tetragonal BeFe₈BAs₄ (space group I422, tetragonal); ML-HSE; estimated band gap: 0.0 eV
Pb2TeCl6 (space group R-3); ML-HSE; estimated band gap: 3.4 eV
orthorhombic ordered Na₁.₅Li₁.₅SiBr₆ (space group Imm2, orthorhombic); ML-HSE; estimated band gap: 3.8 eV
tetragonal CaSnCu₆ (space group P4/mmm, tetragonal); ML-HSE; estimated band gap: 0.0 eV
rhombohedral In₄CdSb₄Te (space group R3m, rhombohedral); ML-GW (G0W0@HSE06); estimated band gap: 0.5 eV
trigonal CaTiP₂O₈ (space group P-3m1, trigonal); ML-HSE; estimated band gap: 3.7 eV
monoclinic Mo₃Zn₄Sr₁₂Se₃O₁₉ (space group C2/m, monoclinic); ML-HSE; estimated band gap: 1.4 eV
orthorhombic yttrium(III) phosphate (space group Cmcm, orthorhombic); ML-GW (G0W0@r²SCAN); estimated band gap: 8.7 eV
triclinic AlKAs₂S₅ (space group P1, triclinic); ML-HSE; estimated band gap: 2.7 eV
tetragonal Mn₃Sm₂Te₂SeO₁₈ (space group I-42m, tetragonal); ML-HSE (remark: 4f levels left out); estimated band gap: 3.5 eV
monoclinic Ga₃Cu₂KO₆ (space group C2/m, monoclinic); ML-HSE; estimated band gap: 2.8 eV
monoclinic HfCuKSe₃ (space group P2₁/m, monoclinic); ML-HSE; estimated band gap: 1.2 eV
HoCl2F (space group C2/c); ML-PBE0 (remark: 4f levels left out); estimated band gap: 7.0 eV
ZnPtCrO3 (space group P3m1); ML-HSEsol; estimated band gap: 0.0 eV
Ag2TaIrF11 (space group C2/c); ML-HSE; estimated band gap: 2.0 eV
monoclinic lanthanum calcium borate (space group C2, monoclinic); ML-HSE; estimated band gap: 7.4 eV